A fitted model's guesses for known or invented materials:

Crystal  Functional  Remark  Young's modulus E [GPa]
amorphous Hf60Zr30Ta10 oxide  ML-r²SCAN+rVV10  a learned potential made the glass  142